Machine-learning estimates, not calculations

wurtzite ZnO, P at a site normally held by O immediately neighbouring Mg on the Zn sublattice; estimated HSE06; binding energy (positive if they attract) (between neutral defects): -0.2 eV
polar orthorhombic HfO2, Ca substituting for Hf in the first coordination shell of one Sn atom in place of a host Hf atom; ML-predicted HSE06; neutral complex dissociation energy: 0.37 eV
θ-Al2O3 in C2/m, first-neighbour pair formed by the Mg_Al substitutional defect and a single Nb atom replacing Al; ML-estimated HSE06; energy lowering upon pairing, Mg_Al(-1) + Nb_Al(0) → Mg_Al–Nb_Al(-1): 0.14 eV
HfSiO4 in I41/amd, Mg on the Si sublattice paired with Ti on the Hf sublattice at nearest-neighbour distance; ML-predicted HSE06; complex binding energy, Mg_Si(-2) + Ti_Hf(0) → Mg_Si–Ti_Hf(-2): 0.56 eV
4H-SiC in P63mc, complex of P on the C site and a Ni atom at an interstitial site; estimated HSE06; binding energy (positive if they attract) (P_C(+1) + Ni_i(+1) → P_C–Ni_i(+2)): -0.39 eV
quartz-type GeO2, Cu_i defect with Ni substituting for Ge as its nearest neighbour; estimated HSE06; energy lowering upon pairing, Ni_Ge(-2) + Cu_i(+1) → Ni_Ge–Cu_i(-1): 2.36 eV
quartz (SiO2) in P3221, complex of aluminum substituting for silicon and yttrium substituting for silicon; ML-estimated HSE06; defect-pair binding energy for Al_Si(-1) + Y_Si(-1) → Al_Si–Y_Si(-2): -1.18 eV
m-ZrO2, first-neighbour pair formed by Na substituting for Zr and one F atom in an interstitial position; estimated HSE06; pair binding energy at total charge -1: 1.48 eV
Ge-I, Al on Ge's site next to O on Ge's site; ML-estimated HSE06; neutral binding energy: 1.75 eV
InGaZnO4 in P2/m, complex of an extra O atom between lattice sites and one Re atom in place of a host Zn atom at nearest-neighbour separation, an ordered alloy; ML-predicted HSE06; binding energy evaluated at mid-gap: 0.78 eV
Hf0.5Zr0.5O2 in hafnia's polar orthorhombic form, with Hf and Zr in alternate (001) planes, first-neighbour pair formed by Sb substituting for Hf and one Al atom in place of a host Zr atom; estimated HSE06; binding energy associated with Al_Zr(-1) + Sb_Hf(-1) → Al_Zr–Sb_Hf(-2): 0.14 eV
bixbyite In2O3, nearest-neighbor pair of a N_i interstitial and a Ti atom occupying an In site; ML-predicted HSE06; binding energy of the 0 complex: 1.1 eV
rutile SnO2 in P42/mnm, interstitial tin beside tantalum replacing a tin atom; ML-estimated HSE06; binding energy for E_F pinned at mid-gap: -1.09 eV
zinc-blende InP in F-43m, nearest-neighbour pair of O on the P sublattice and As substituting for In; ML-estimated HSE06; binding energy for E_F pinned at mid-gap: 1 eV
zinc-blende CdTe, S_Te-Na_i complex; ML-estimated HSE06; neutral-state association energy: 0.04 eV
rhombohedral LaAlO3, first-neighbour pair formed by Sr occupying one La site and the C_i defect; estimated HSE06; association energy for Sr_La(-1) + C_i(0) → Sr_La–C_i(-1): 0.24 eV
BN in F-43m, Sr at a site normally held by B and the Ni_i defect side by side; ML-estimated HSE06; pair binding energy at total charge 0: 1.8 eV
diamond cubic Si in Fd-3m, interstitial O next to interstitial O; estimated HSE06; neutral binding energy: 0.64 eV
wurtzite GaN, substitutional O on the N site as a nearest neighbour of the Y_Ga substitutional defect; surrogate HSE06; binding energy of the +1 complex: 0.45 eV
cubic diamond (C), complex of magnesium on the carbon site and an extra, interstitial lithium atom; ML-HSE06; charge-conserving binding energy for Mg_C(0) + Li_i(+1) → Mg_C–Li_i(+1): 2.72 eV
orthorhombic Si2N2O, tellurium in place of one oxygen atom paired with a vacancy on the oxygen site; ML-predicted HSE06; binding energy (attraction positive) for Te_O(0) + v_O(0) → Te_O–v_O(0): 0.71 eV
In0.5Ga0.5As, with In and Ga in alternate (001) planes (the real alloy is mostly random), F_As substitution paired with W replacing an In atom; surrogate HSE06; charge-conserving binding energy for F_As(+1) + W_In(+1) → F_As–W_In(+2): 0.56 eV
beta-Ga2O3 in C2/m, Cl-on-O substitution next to substitutional Mo on the Ga site; surrogate HSE06; pair binding energy at total charge +3: -1.03 eV
wurtzite AlN, Cl on N's site next to interstitial N; estimated HSE06; binding energy when E_F lies at the valence band's top: -2.75 eV
CaF2 in Fm-3m, copper in place of one calcium atom next to yttrium in place of one calcium atom; ML-HSE06; charge-conserving binding energy for Cu_Ca(-1) + Y_Ca(+1) → Cu_Ca–Y_Ca(0): 0.63 eV